A machine-learned model estimated all of the following values to approximate the stated functional; they are not calculations or measurements. Some random noise has been added.

Note that the ML-predicted DFT (r2SCAN) interfacial segregation energy (energy at the preferred interface site, taking the semiconductor interior as zero) for the B₀.₉Hf₀.₁O₁.₅₅/Si (100) interface with a single H interstitial (remark: an idealized interface; a learned potential made the glass) is about -0.2 eV.
ML-predicted DFT (r2SCAN) predicts the bulk-to-interface segregation energy for the Ni interstitial at the TaAl₃/Ge (110) interface (remark: an idealized interface) to be -1.38 eV.
For the segregation energy (final minus initial energy as the dopant leaves the semiconductor interior for the best interface site) for an interstitial Sc atom at the junction of SnO₂ and Si (100) (remark: an idealized interface; a learned potential made the glass), the ML-predicted DFT (r2SCAN) value is -4.8 eV.
ML-predicted DFT (r2SCAN) puts the minimum segregation energy (interface minus semiconductor interior, at the most favourable site) for Cr at an interstitial site at the plane of contact between Os (hcp) and SiGe (100) (remark: an idealized interface) at about -1.9 eV.
This section concerns substitutional Bi on the Si site at the interface of NbCr₂ (relaxed from COD 1524739) on Si (111) (remark: an idealized interface), whose dopant segregation energy (best interface site relative to the semiconductor interior, negative if the interface is preferred) in ML-predicted DFT (r2SCAN) is about -1.0 eV.
The ML-predicted DFT (r2SCAN) prediction for the solute segregation energy (energy with the dopant at its preferred interface site less that with it in the semiconductor) of a single Ru interstitial sitting between the IrSn (relaxed from COD 1522618) film and the Ge (100) surface (remark: an idealized interface) is -2.34 eV.
For an extra H atom between lattice sites at the buried interface of PtGe (MnP type)-covered Si (100) (remark: an idealized interface), the best-site segregation energy (interface minus semiconductor interior) at the ML-predicted DFT (r2SCAN) level of theory is -0.6 eV.
The ML-predicted DFT (r2SCAN) data give the segregation energy (energy change on moving the dopant from inside the semiconductor to its most stable interface site) for the Na interstitial at the interface of Pd₅B₂ on Ge (100) (remark: an idealized interface) as about -2.13 eV.
When a single S atom replacing Si at the boundary between Si (100) and a film of Ho₂Si₂O₇ (remark: an idealized interface; a learned potential made the glass) is treated with ML-predicted DFT (r2SCAN), the segregation energy per atom (most stable interface position minus a position inside the semiconductor) is -1.74 eV.
The ML-predicted DFT (r2SCAN) value of the energy of segregation (dopant at the optimal interface site minus dopant in the semiconductor) for Pd on SiGe (110) with a substitutional As atom at the interface (remark: an idealized interface) is about -0.7 eV.
Based on ML-predicted DFT (r2SCAN), the segregation energy (best interface site versus semiconductor bulk, negative values favour pile-up) for one Cu atom in an interstitial position at the PtGe/Si (111) interface (remark: an idealized interface) is estimated at -0.7 eV.
Question: For As on the Si sublattice at the interface between Nb₃Rh and Si (110) (remark: an idealized interface), what is the interface segregation energy (lowest-energy interface site minus semiconductor bulk site) in ML-predicted DFT (r2SCAN)? Answer: -1.13 eV.
The ML-predicted DFT (r2SCAN) result for the segregation energy (negative when the best interface site is more stable than a site inside the semiconductor) of interstitial C at the interface of Si (111) with an overlayer of CoSi (remark: an idealized interface) is -2.3 eV.
Q: What is the ML-predicted DFT (r2SCAN) interface segregation energy for LaZn₄ on Si (100) with a single Mo interstitial at the interface (remark: an idealized interface)? A: -2.0 eV.
The ML-predicted DFT (r2SCAN) prediction for the interface segregation energy of a single Se atom replacing Si at the interface of Rh₂Si on Si (110) (remark: an idealized interface) is -1.6 eV.
Going by ML-predicted DFT (r2SCAN), the segregation energy for an extra Sc atom between lattice sites at the La/SiGe (110) interface (remark: an idealized interface) should be -2.3 eV.
The ML-predicted DFT (r2SCAN) prediction for the segregation energy per dopant atom of one Cl atom in an interstitial position at the junction of TaAl₃ and Si (100) (remark: an idealized interface) is -1.4 eV.
